Estimates, from a fitted model

# ML-estimated melting temperature T_m [kelvin]; ML-estimated bulk modulus K [GPa]; ML-estimated Debye characteristic temperature [K]
Cd1 Li2 S10 Sb4 Si1 | 870 28.9 230
Al1 Te3 [Cmcm] | 890 20.0 160
EuBr2 | 1000 28.8 160
LiBrO3 [P213] | 570 30.7 330
Cl6 K3 La1 | 940 17.4 190
ScMgAgS3 [Cmcm] | 1400 70 320
SmCl3O9 | 550 31.4 260
Be1 In1 | 920 74 310